ML-r²SCAN with HSE06 band edges gives CaSn3 on ZnO(0001) (remark: this method failed a lab check) an n-type Schottky barrier height of -0.09 eV.
ML-r²SCAN with HSE06 band edges gives a film of Ru2B3 on F-terminated diamond (111) (remark: this method failed a lab check) an n-type Schottky barrier height of 0.93 eV.
ML-r²SCAN with HSE06 band edges gives a film of Hf2Ni on aluminum arsenide (001) (remark: this method failed a lab check) an n-type Schottky barrier height of 0.77 eV.
ML-r²SCAN with HSE06 band edges predicts that a film of Pt2Sn3 on diamond (001) (remark: this method failed a lab check) has an n-type Schottky barrier height of 4.56 eV.
ML-r²SCAN with HSE06 band edges predicts that a film of Ti2Pd on O-terminated diamond (111) (remark: this method failed a lab check) has an n-type Schottky barrier height of 3.04 eV.
ML-r²SCAN with HSE06 band edges predicts that a film of Hf2Cu on gallium nitride (10-10) (remark: this method failed a lab check) has an n-type Schottky barrier height of 0.62 eV.
ML-r²SCAN with HSE06 band edges gives a film of WRh3 on silicon (111), with B segregation (remark: this method failed a lab check) an n-type Schottky barrier height of 0.72 eV.
ML-r²SCAN with HSE06 band edges predicts that a film of tantalum trialuminide on gallium antimonide (110) (remark: this method failed a lab check) has an n-type Schottky barrier height of 0.31 eV.
ML-r²SCAN with HSE06 band edges predicts that a film of yttrium monotelluride on diamond (110) (remark: this method failed a lab check) has an n-type Schottky barrier height of 4.07 eV.
ML-r²SCAN with HSE06 band edges predicts that Sc2Pt on Ga2AsSb(001) (remark: this method failed a lab check) has an n-type Schottky barrier height of -0.12 eV.
ML-r²SCAN with HSE06 band edges gives a film of YGa2 on 3C-SiC (110) (remark: this method failed a lab check) an n-type Schottky barrier height of 0.73 eV.
ML-r²SCAN with HSE06 band edges gives a film of HfSn on cadmium selenide (0001) (remark: this method failed a lab check) an n-type Schottky barrier height of -0.46 eV.
ML-r²SCAN with HSE06 band edges gives a film of Ag3In on diamond (110) (remark: this method failed a lab check) an n-type Schottky barrier height of 3.93 eV.
ML-r²SCAN with HSE06 band edges predicts that a film of dimolybdenum nitride on indium phosphide (110) (remark: this method failed a lab check) has an n-type Schottky barrier height of 0.28 eV.
ML-r²SCAN with HSE06 band edges predicts that a film of hafnium carbide on silicon (110), with Se segregation (remark: this method failed a lab check) has an n-type Schottky barrier height of 0.27 eV.
ML-r²SCAN with HSE06 band edges gives a film of CuGa2 on Ga2AsSb (001) (remark: this method failed a lab check) an n-type Schottky barrier height of 0.22 eV.